1. (131) InI surface [Cmcm]: ML-r2SCAN+rVV10 VBM depth below vacuum 4.97 eV
2. (111) CuLiP$_2$S$_6$ surface [P4$_2$/m]: ML-r²SCAN VBM depth below vacuum 5.72 eV
3. (001) AsSi$_2$Te$_4$ surface [P$\bar{1}$]: ML-r2SCAN+rVV10 VBM depth below vacuum 4.94 eV
4. Na4Cr2SiGeRh2Se12 [C2/m], (001) surface: ML-r²SCAN VBM depth below vacuum 4.08 eV
5. (102) ThCo$_2$La$_2$PbO$_8$ surface [P4/mmm]: ML-r²SCAN VBM depth below vacuum 3.96 eV
6. Li2BaSb2O7 [I4/mmm], (001) surface: ML-r²SCAN VBM depth below vacuum 5.32 eV
7. (010) W$_2$V$_2$O$_{11}$ surface [Cmm2]: ML-r2SCAN+U VBM depth below vacuum 7.86 eV
8. (0001) NdHI$_2$ surface [P6$_3$/mmc]: ML-r2SCAN+rVV10 (remark: 4f levels left out) VBM depth below vacuum 6.48 eV